# Approximate values from a learned model for possibly hypothetical materials (not calculations)

[ML-r2SCAN with HSE06's shift] amorphous Ti58Hf36Nb6 oxide (remark: a learned potential made the glass; this method failed a lab check): predicted Tauc gap = 4.13 eV
[ML-r2SCAN with HSE06's shift] amorphous Si49La31Ca20 oxide (remark: a learned potential made the glass; this method failed a lab check): predicted Tauc gap = 6.31 eV